Source of all values: a machine-learned model estimating the named method's output, not calculations or measurements. Some random noise has been added.

The value we adopt for the estimated HSE06 interstitial trapping energy (energy before capture minus energy after, neutral charge states throughout) of an interstitial carbon atom trapped by the vacancy-centred Se3V cluster in germanium is about 1.3 eV.
What does estimated r²SCAN+rVV10 give for the film-substrate work of separation (including relaxation, with the impurity remaining on the surface where it is more stable) of Ir (111) on anti-CdI2-type Ta2C (0001) with 0.11 ML of sulfur trapped beneath the film (remark: this method has passed no lab check, and failed one on pairs that react)? about 4.8 J/m².
This section concerns Ca on Zr's site next to interstitial Mn in monoclinic ZrO2 (P21/c), whose complex binding energy for neutral pair from neutral constituents (> 0 is attractive) in estimated HSE06 is 5.7 eV.
Applied to the Nb interstitial next to a Si substitutional on Te in ZnTe, estimated HSE06 gives the pairing energy (neutral defects, isolated defects minus complex) as about 3.2 eV.
Property: binding energy (positive if they attract) (between neutral defects); system: a substitutional Li impurity at the Si site neighboring a substitutional B impurity at the Si site (LiSi–BSi) in zinc-blende SiGe (ordered alloy structure); estimated HSE06 value: 0.71 eV.
Note that the estimated HSE06 defect-pair binding energy (all species neutral, positive for attraction) for a defect pair in monolayer WS2 with substitutional oxygen on the S site next to the lanthanum-on-W substitution is 0.85 eV.
We consider the complex formed by a substitutional F impurity at the O site and interstitial Pd in bixbyite indium oxide (Ia-3, cubic), for which the estimated HSE06 binding energy (positive if they attract) (between neutral defects) is 0.0 eV.
For the dopant segregation energy (best interface site relative to the semiconductor interior, negative if the interface is preferred) of one magnesium atom in place of a host Si atom at an interface site in the Ag (fcc)/SiGe (001) stack (remark: an idealized interface), estimated r2SCAN yields -1.5 eV.
What does estimated r2SCAN give for the best-site segregation energy of a substitutional beryllium atom at the amorphous ScTaO4/Si (001) interface (remark: an idealized interface; a learned potential made the glass)? -1.5 eV.
Using estimated r²SCAN+rVV10, we find that the work of separation (relaxed separated slabs minus the joined interface, per unit area, with the impurity on its preferred side) for Au (001) on In2O3 (110) (bixbyite type) with 1.4e15 atoms/cm² of oxygen between them (remark: this method failed a lab check: a work of adhesion's change between two substrates) is about 0.7 J/m².
If estimated HSE06 is used for a complex of interstitial Zn and interstitial Zr in 4H-carborundum, the resulting binding energy of the complex (neutral pair from neutral constituents, positive means attraction) is 1.8 eV.
For the relaxed work of adhesion of the Cu (111)/MoSi-terminated A15-type Mo3Si (001) interface with hydrogen at an areal density of 10.5 nm^-2 (remark: this method has passed no lab check, and failed one on pairs that react), estimated r²SCAN+rVV10 yields about 2.25 J/m².
